A fitted model's guesses (not simulated directly).

When HfNbV$_2$ (space group I4/mmm, #139) is calculated with ML-r2SCAN, the real part of the relative permittivity at 633 nm is 0.8.

When CaMgPd$_2$In$_4$ (space group Amm2, #38) is calculated with ML-r2SCAN, the real part of the relative permittivity at 633 nm is -5.6.